Output of a DFT surrogate (not simulated directly).

Q: What does ML-r2SCAN+rVV10 give for GdLu2Sc2Al5Sn2O17 (space group I4122)?
A: The directionally averaged lattice thermal conductivity κ_l at 300 K for a monoisotopic composition (Peierls–Boltzmann equation, r2SCAN) is 3 W/(m·K).

Task: estimate the ML-r²SCAN result for ZnTi(BO₃)₂ (space group Im3̄).
Answer: directionally averaged lattice thermal conductivity κ_l at 300 K for a monoisotopic composition (Peierls–Boltzmann equation, r2SCAN) 5 W/(m·K)

Q: What does ML-r²SCAN give for CaLa₃Y₆Al₃S₁₉ (space group Cmmm) (T/K = 300)?
A: The k_L (no isotope scattering) is 1.8 W/(m·K).

Task: estimate the ML-r2SCAN+rVV10 result for Ti₁₅ReS₃₂ (space group Cm) (T/K = 300).
Answer: k_L (no isotope scattering) 4 W/(m·K)

Task: estimate the ML-r2SCAN+rVV10 result for Cu₂SiTe₃ (space group Cc).
Answer: directionally averaged lattice thermal conductivity κ_l at 300 K for a monoisotopic composition (Peierls–Boltzmann equation, r2SCAN) 7 W/(m·K)

Task: estimate the ML-r2SCAN+U result for NiHfF₆ (space group R3̄) (T/K = 300).
Answer: k_L (no isotope scattering) 4 W/(m·K)

Task: estimate the ML-r2SCAN+rVV10 result for Mg₄Be₅Zn₂Te₁₁ (space group I4/mmm) (T/K = 300).
Answer: k_L (no isotope scattering) 6 W/(m·K)

Q: What does ML-r²SCAN give for Tl₂CuMgScTe₄ (space group R3m) (temperature: 300)?
A: The directionally averaged lattice thermal conductivity κ_l at 300 K for a monoisotopic composition (Peierls–Boltzmann equation, r2SCAN) is 0.7 W/(m·K).

Task: estimate the ML-r²SCAN result for Ca₃LaP₃ (space group P2₁3) (T/K = 300).
Answer: k_L (no isotope scattering) 2.1 W/(m·K)

Task: estimate the ML-r²SCAN result for Ag₂ZnGeSe₂S₂ (space group Fmm2) (T/K = 300).
Answer: k_L (no isotope scattering) 0.8 W/(m·K)

Q: What does ML-r2SCAN+rVV10 give for Ac₅Y₉Sc₆Te₁₂Se₁₈ (space group Immm)?
A: The directionally averaged lattice thermal conductivity κ_l at 300 K for a monoisotopic composition (Peierls–Boltzmann equation, r2SCAN) is 1.5 W/(m·K).

Task: estimate the ML-r2SCAN+rVV10 result for NaAl3Cd6Ag2Se12 (space group I-42m) (at 300 K).
Answer: k_L (no isotope scattering) 0.9 W/(m·K)

Task: estimate the ML-r²SCAN result for SrMnOTe (space group P2₁/m) (T/K = 300).
Answer: k_L (no isotope scattering) 2.8 W/(m·K)

Task: estimate the ML-r²SCAN result for ZrGe₂O₆ (space group P3̄1m) (T/K = 300).
Answer: k_L (no isotope scattering) 18 W/(m·K)

Task: estimate the ML-r²SCAN result for KRbZr₃OF₁₂ (space group P1̄) (T/K = 300).
Answer: k_L (no isotope scattering) 1.1 W/(m·K)

Task: estimate the ML-r²SCAN result for BaSr₃Sn₂Te₄O₄ (space group C2/m) (T/K = 300).
Answer: k_L (no isotope scattering) 1.3 W/(m·K)

Task: estimate the ML-r2SCAN+U result for Sr₂ErMoO₆ (space group P2₁/c) (T/K = 300).
Answer: k_L (no isotope scattering) 3.0 W/(m·K)

Task: estimate the ML-r²SCAN result for Cd4ZnBe3S8 (space group P1).
Answer: directionally averaged lattice thermal conductivity κ_l at 300 K for a monoisotopic composition (Peierls–Boltzmann equation, r2SCAN) 7 W/(m·K)

Task: estimate the ML-r²SCAN result for LuTlTe₃S₄O₂₂ (space group R3m).
Answer: directionally averaged lattice thermal conductivity κ_l at 300 K for a monoisotopic composition (Peierls–Boltzmann equation, r2SCAN) 0.7 W/(m·K)

Task: estimate the ML-r²SCAN result for K₂NbSi₆O₁₅ (space group P1̄) (T/K = 300).
Answer: k_L (no isotope scattering) 1.6 W/(m·K)

Task: estimate the ML-r²SCAN result for KBaAs (space group P6̄2m).
Answer: directionally averaged lattice thermal conductivity κ_l at 300 K for a monoisotopic composition (Peierls–Boltzmann equation, r2SCAN) 1.1 W/(m·K)

Task: estimate the ML-r²SCAN result for BaZnSiO₄ (space group Cm) (T/K = 300).
Answer: k_L (no isotope scattering) 2.1 W/(m·K)

Q: What does ML-r²SCAN give for Pr3Zr2O8Cl (space group C2/c) (at 300 K)?
A: The k_L (no isotope scattering) is 2.4 W/(m·K).

Task: estimate the ML-r²SCAN result for TmBi₂O₄Cl (space group P3̄1m) (T/K = 300).
Answer: k_L (no isotope scattering) 6 W/(m·K)